Estimates from a network trained on simulations for known or invented materials (not calculations).

Task: estimate the ML-r2SCAN result for W₃Se₂S₄ (P3m1).
Answer: high-frequency dielectric constant ε_∞ (r2SCAN) 11

Q: What does ML-HSE06, on the structure from r2SCAN+U give for Ba8Mg8O21 (Pm)?
A: The ion-clamped dielectric constant is 3.3.

Q: What does ML-r2SCAN+rVV10 give for MgInAlSe4 (I-4)?
A: The valence-band hole effective mass is 1.4 m0.

Task: estimate the ML-HSE06 result for CaAu₂(SO₄)₄ (C222₁).
Answer: ion-clamped dielectric constant 2.9

Task: estimate the ML-r2SCAN+rVV10 with HSE06 band edges result for monolayer MoSe2 on Pt(100) (remark: this method failed a lab check).
Answer: φ_Bn 1.0 eV

Q: What does ML-PBEsol give for SrPdGa (Pnma)?
A: The resistivity ρ at 300 K is 34 μΩ-cm.

Q: What does ML-r2SCAN, with HSE06's ε∞ give for huntite-type GdAl₃(BO₃)₄?
A: The static k value is 10.

Task: estimate the ML-r2SCAN result for the interface between Zr₃Au and O-terminated diamond(001).
Answer: interface energy E_int -5.5 J m⁻²

Q: What does ML-r2SCAN with HSE06's shift give for amorphous Si47In10Te43 (remark: a learned potential made the glass; this method failed a lab check)?
A: The predicted Tauc bandgap E_g is 0.9 eV.

Q: What does ML-r2SCAN give for the (001) surface of Zr4CoSi2Ge2I3 (P-42m)?
A: The surface energy γ is 0.0 J m⁻².

Q: What does ML-HSE06 with spin–orbit coupling give for the interface of AlAs₁₋ₓPₓ (x = 0.625) with AlAs₁₋ₓPₓ (x = 0.4375), coherently strained to (110)-oriented Ge (remark: this method failed a lab check)?
A: The barrier height for holes going from AlAs₀.₃₇₅P₀.₆₂₅ to AlAs₀.₅₆₂₅P₀.₄₃₇₅ is -0.1 eV.

Q: What does ML-r2SCAN+rVV10 give for amorphous Ga₄₉Te₂₂Se₂₉ (remark: a learned potential made the glass)?
A: The formation energy per atom is -0.4 eV/atom.

Task: estimate the ML-r2SCAN result for a stack with Gd oxide between amorphous SiO₂ and amorphous HfO₂ (remark: a learned potential made the glass; this method failed a lab check; the HfO2 is largely crystalline).
Answer: threshold voltage shift ΔV_th -0.45 V

Task: estimate the ML-r2SCAN result for Tl₄TiO₄ (P4₂/n).
Answer: high-frequency dielectric constant ε_∞ (r2SCAN) 5.9

Task: estimate the ML-r2SCAN result for Al at infinite dilution in Ir (Fm3̄m).
Answer: solution enthalpy referenced to the pure solute element -1.7 eV

Q: What does ML-r2SCAN give for the FeInO₃ (010) surface (Pna2₁) (from the bulk band edges)?
A: The VBM depth below vacuum is 6.8 eV.

Task: estimate the ML model of a dielectric-dependent hybrid with spin–orbit coupling result for BiAl0.75Sc0.25O3/LaInO3 on SrTiO3(001) (remark: this method failed a lab check).
Answer: barrier height for electrons going from BiAl₀.₇₅Sc₀.₂₅O₃ to LaInO₃ 1.4 eV

Q: What does ML-r2SCAN with HSE06 band edges give for Ti2Cu3 on Si(001) (remark: this method failed a lab check)?
A: The φ_Bn is 0.3 eV.

Task: estimate the ML-r2SCAN+rVV10 result for amorphous Cr49Mg18Si17P16 oxide (remark: a learned potential made the glass).
Answer: density (d) 3.5 g/cm3

Task: estimate the ML-r2SCAN+rVV10 result for 2L-TaFeTe₃ (remark: this method failed a lab check).
Answer: work of separation W_sep 0.33 J m⁻²

Q: What does ML-r2SCAN with HSE06's shift give for amorphous Y₀.₄₅Si₀.₂₃Ti₀.₁₈Ca₀.₁₄O₀.₆₅₄N₀.₆₅₄ (remark: a learned potential made the glass; this method failed a lab check)?
A: The predicted Tauc bandgap E_g is 3.4 eV.

Task: estimate the ML-r2SCAN result for Tl₂Y₂US₆ (C2/m).
Answer: conduction-band effective mass 7 m0

Q: What does ML-r2SCAN+rVV10 with HSE06 band edges give for the GaPO₄(101̄2) (P3₁21)/InP(110) (F4̄3m) heterointerface?
A: The barrier height for holes going from GaPO₄ to InP is -3.2 eV.

Task: estimate the ML-r2SCAN result for V₄BP₃ (P6₃/mmc).
Answer: predicted energy band gap 0.0 eV

Q: What does ML-r2SCAN with hybrid band edges give for a-Al₀.₇In₀.₃O₁.₅/SiGe (remark: a learned potential made the glass; this method failed a lab check)?
A: The barrier height for electrons going from SiGe to Al₀.₇In₀.₃O₁.₅ is 0.4 eV.

Task: estimate the ML-r2SCAN+rVV10 result for MgIn₄P₄Te (P1).
Answer: shear modulus 26 GPa

Task: estimate the ML-HSE06 with spin–orbit coupling result for the interface of InₓGa₁₋ₓN (x = 0.125) with AlₓGa₁₋ₓN (x = 0.5), coherently strained to (101̄0)-oriented ZnO (remark: this method failed a lab check).
Answer: barrier height for holes going from In₀.₁₂₅Ga₀.₈₇₅N to Al₀.₅Ga₀.₅N 0.3 eV

Task: estimate the ML-r2SCAN result for a neutral molybdenum vacancy (V(Mo)) in Ge₂MoS₇ (P2₁/m) (at the Mo-rich extreme).
Answer: ΔE_f 4.2 eV

Q: What does ML-PBEsol+U give for Co₃V₂O₈ (P2₁/c)?
A: The static k value is 11.

Task: estimate the ML-RPBE result for the Sr₄Ni (201) surface (Cmce).
Answer: DFT-RPBE adsorption energy E_ads of H -0.6 eV

Task: estimate the ML-r2SCAN+rVV10 with HSE06 band edges result for LiTl(110) (Pm3̄m) on a Bi₂Ti₄O₁₁(100) (C2/c) substrate (remark: this method failed a lab check).
Answer: φ_Bn 0.4 eV

Q: What does ML-r2SCAN give for the DyBr₂ (331) surface (Fm3̄m)?
A: The surface energy γ is 0.1 J m⁻².